ML estimates for real and hypothetical materials (not first-principles results)

When amorphous Si0.6Hf0.4O1.71N0.19 on Si is calculated with ML-r2SCAN with hybrid band edges (remark: a learned potential made the glass; this method failed a lab check), the electron tunneling barrier is 2.0 eV.

We ran ML-DFT (r2SCAN) on Pt<sub>2</sub>Co<sub>4</sub>GaSi (101) (No. 123) and found that its surface energy γ is 1.9 J m-2.